ML estimates

With ML-DFT-LDA, we obtain for the (120) surface of Nb3C [Pnma] a specific surface energy of 2.97 J/m².
Calculations on the (30-31) facet of LiSr3RuIrO9 [P6_3mc, No. 186] with ML-r2SCAN meta-GGA yield a specific surface energy of 0.86 J/m².
With ML-r2SCAN meta-GGA, we obtain for the (010) facet of Zn3SeS2 [Imm2, No. 44] a specific surface energy of 0.46 J/m².
With ML-r2SCAN meta-GGA, we obtain for the (20-3) facet of Pd5Au7 [C2/m, No. 12] a specific surface energy of 1.23 J/m².
Calculations on the (13-3) facet of Mg3Se2S [Cc, No. 9] with ML-r2SCAN+rVV10 yield a specific surface energy of 0.68 J/m².
With ML-r2SCAN meta-GGA, we obtain for the (130) facet of TaGaAl [Cmcm, No. 63] a specific surface energy of 1.73 J/m².
Calculations on the (11-20) facet of Nb7Ga6 [R-3m, No. 166] with ML-r2SCAN meta-GGA yield a specific surface energy of 2.06 J/m².
With ML-r2SCAN+rVV10, we obtain for the (100) facet of Sb2SiTe4 [P4_2/m, No. 84] a specific surface energy of 0.22 J/m².
Calculations on the (101) facet of ordered MgSb0.5As1.5 [I4/mmm, No. 139] with ML-r2SCAN+rVV10 yield a specific surface energy of 0.54 J/m².
With ML-r2SCAN meta-GGA, we obtain for the (100) surface of Sr4Ag3Sb20 [P-43n] a specific surface energy of 0.35 J/m².
With ML-r2SCAN+rVV10, we obtain for the (10-10) facet of ordered ZnSe0.25S0.75 [P3_221, No. 154] a specific surface energy of 0.58 J/m².
Calculations on the (131) facet of NiPd5 [Cmmm, No. 65] with ML-r2SCAN meta-GGA yield a specific surface energy of 1.54 J/m².
Calculations on the (10-10) facet of Ag3AlGe2 [P6_3/mmc, No. 194] with ML-r2SCAN meta-GGA yield a specific surface energy of 0.60 J/m².
Calculations on the (111) facet of BaCu2O3 [Cmmm, No. 65] with ML-r2SCAN meta-GGA yield a specific surface energy of 0.75 J/m².
Calculations on the (20-21) surface of SrYMn3NiSb6 [P63/mmc] with ML-r2SCAN+rVV10 yield a specific surface energy of 0.91 J/m².
With ML-r2SCAN meta-GGA, we obtain for the (210) facet of Mg3RuO [Pm-3m, No. 221] a specific surface energy of 1.31 J/m².